Rough figures, taken from calculations and perturbed at random.

Entry for C on O's site next to Sn on In's site in bixbyite In2O3 (Ia-3) (remark: C_O–Sn_In(+5) may not be converged): approximate HSE06 metastable (5+/6+) CTL below the CBM = about 2.05 eV.
Evaluating the metastable (3-/2-) CTL below the CBM for a pair made of a vacant Ga site and F in an interstitial position in GaN (gallium nitride) (remark: v_Ga–F_i can rearrange into a lower defect) with approximate HSE06 gives 0.14 eV.
In the approximate HSE06 description of a pair made of a Be substitutional on Al and a C substitutional on N in AlN (aluminum nitride) (remark: Be_Al–C_N(+4) may not be converged), the metastable (3+/4+) CTL below the CBM is about 4.39 eV.
Going by approximate HSE06, the metastable (5+/6+) CTL below the CBM for a pair made of a C substitutional on O and a Hf substitutional on Zr in monoclinic zirconia (remark: C_O–Hf_Zr(+6) may not be converged) should be about 2.27 eV.
Applied to Ca on Hf's site next to W on Hf's site in monoclinic HfO2 (P21/c) (remark: the host may rearrange around Ca_Hf–W_Hf(+2)), approximate HSE06 gives the metastable (+/2+) CTL below the CBM as about 4.8 eV.
This section concerns a pair made of a vacant O site and H in an interstitial position in sapphire (alumina) (remark: the atom fills the vacancy), whose metastable (0/+) CTL below the CBM in approximate HSE06 is about 1.1 eV.
Approximate HSE06 metastable (0/+) CTL below the CBM for a pair made of an O substitutional on P and a Si substitutional on In in InP (indium phosphide): about 0.44 eV.
If approximate HSE06 is used for Al on La's site next to a vacancy of La in hexagonal La2O3 (P-3m1) (remark: the host may rearrange around Al_La–v_La(-1); Al_La–v_La can rearrange into a lower defect), the resulting metastable (2-/-) CTL below the CBM is 3.2 eV.
If you need the metastable (0/+) CTL below the CBM for Cl on O's site next to Mg on Al's site in alpha-Al2O3 (R-3c), approximate HSE06 gives 7.79 eV.
Next is a pair made of a C substitutional on Si and a vacant O site in α-quartz silica (P3_221, No. 154) (remark: C_Si–v_O(0) may not be converged; C_Si–v_O(0) has rearranged away from the named sites), where approximate HSE06 puts the metastable (0/+) CTL below the CBM at about 4.65 eV.
For Nb on Sn's site next to a vacancy of Sn in rutile SnO2 (P42/mnm) (remark: Nb_Sn–v_Sn can rearrange into a lower defect), approximate HSE06 gives the metastable (2-/-) CTL below the CBM as about 1.02 eV.
For C on O's site next to Ta on Zr's site in monoclinic ZrO2 (P21/c), the approximate HSE06 metastable (3+/4+) CTL below the CBM is 2.88 eV.
